Machine-learning estimates, not calculations

Within surrogate HSE06, one F atom in place of a host O atom as a nearest neighbour of B substituting for Hf in monoclinic HfO2 is found to have a binding energy (attraction positive) for B_Hf(+1) + F_O(+1) → B_Hf–F_O(+2) of 0.41 eV.

Within ML-estimated HSE06, Ba occupying one Zr site next to one Na atom in place of a host Hf atom in HfZrO4 (Pc) (an ordered alloy) is found to have a binding energy associated with Ba_Zr(-2) + Na_Hf(-1) → Ba_Zr–Na_Hf(-3) of 0.96 eV.